Estimates for ideal, clean interfaces

CeO2(111) covered by Ag(111) / ML-r2SCAN+rVV10 (remark: this method failed a lab check: a work of adhesion's change between two substrates) / reversible work per unit area to separate the interface into two free surfaces 0.9 J/m^2
β-BeO2H2(001)/ε-ZnO2H2(101) interface / ML-r2SCAN+rVV10 / work per unit area to separate the interface into two free surfaces 0.88 J/m^2
hexagonal WN(0001)/hexagonal WC(10-11) interface / ML-r2SCAN+rVV10 / work per unit area to separate the interface into two free surfaces 6.11 J/m^2
hexagonal TaSi2(10-10)/C40 TaGe2(10-10) interface / ML-r2SCAN+rVV10 / work per unit area to separate the interface into two free surfaces 3.96 J/m^2
6H SiC(0001)B/hexagonal WS2(0001) interface / ML-r2SCAN+rVV10 / work per unit area to separate the interface into two free surfaces 0.55 J/m^2
cubic ZrB12(111)/trigonal HfTe2(0001) interface / ML-r2SCAN+rVV10 / work per unit area to separate the interface into two free surfaces 0.47 J/m^2
cubic Ta3Al2C(110)/cubic RuAl(110) interface / ML-r2SCAN+rVV10 / work per unit area to separate the interface into two free surfaces 4.26 J/m^2
orthorhombic SrCO3(001)/TiO2(101) (I4_1/amd) interface / ML-r2SCAN+rVV10 / work per unit area to separate the interface into two free surfaces 0.76 J/m^2
tetragonal Mo5Si3(101)/orthorhombic KAuO2(011) interface / ML-r2SCAN+rVV10 (remark: this method failed a lab check: work of separation) / work per unit area to separate the interface into two free surfaces 2.79 J/m^2
I4/mcm V5Si3(110) on Pm-3m MgAu(111) / ML-r2SCAN+rVV10 / work per unit area to separate the interface into two free surfaces 2.72 J/m^2
tetragonal Nb5Si3(100)/TaN(10-10) (P-62m) interface / ML-r2SCAN+rVV10 / work per unit area to separate the interface into two free surfaces 4.17 J/m^2
cubic TaIr3(100)/antiperovskite Na3OCl(100) interface / ML-r2SCAN+rVV10 (remark: this method failed a lab check: work of separation) / work per unit area to separate the interface into two free surfaces 2.31 J/m^2
hexagonal Ru7B3(0001)/orthorhombic TiSi(001) interface / ML-r2SCAN+rVV10 / work per unit area to separate the interface into two free surfaces 5.1 J/m^2
YAlO3(010) covered by Al(001) / ML-r2SCAN+rVV10 (remark: this method failed a lab check: a work of adhesion's change between two substrates) / reversible work per unit area to separate the interface into two free surfaces 2.3 J/m^2
Pm-3m MgAu(100) on Fd-3m ZrMo2(100) / ML-r2SCAN+rVV10 / work per unit area to separate the interface into two free surfaces 3.2 J/m^2
α-Bi2Ti4O11(20-1)/GaSe(0001) (P6_3/mmc) interface / ML-r2SCAN+rVV10 / work per unit area to separate the interface into two free surfaces 0.22 J/m^2